Estimates, from a fitted model

Columns: ML-estimated E_g [electron volts]; ML-estimated modulus of compression [GPa]
Cu$_{0.97}$Li$_{0.03}$AlS$_2$ = 3.47, 97
orthorhombic SrHgSnTe$_4$ (space group Ama2) = 1.04, 25.3
InGeTe$_6$ = 0.71, 23.4
La$_2$CoOsO$_6$ = 0.35, 158
ZrRbSe3Ag = 1.16, 34.2
Ba2Sb1.23As0.77S5 = 1.86, 30.9
K$_2$PrSn$_3$ = 0.39, 27.2
Si$_{0.85}$Ge$_{0.15}$O$_2$ = 7.46, 45.5